Surrogate-model predictions

ML-estimated HSE06 gives the complex formed by a Se atom occupying an O lattice site and a Ga atom occupying an Al lattice site in theta-aluminum oxide (remark: shallow levels aren't counted) a charge-state transition level (2+/+) referenced to the VBM of 0.95 eV.
ML-estimated HSE06 predicts that the complex formed by a Li interstitial defect and a Be atom occupying a Hf lattice site in ordered Hf0.5Zr0.5O2 (Pc) (atomically ordered alloy) has a binding energy Eb (Be_Hf (q = 0) + Li_i (q = +1) → (Be_Hf–Li_i) (q = +1), positive if bound) of 1.24 eV.